Estimates for ideal, clean interfaces

Co₂Si(001) on Al₂TiO₅(010)
functional: ML-predicted r2SCAN+rVV10
remark: this method failed a lab check: work of separation
W_sep: 1.3 J m-2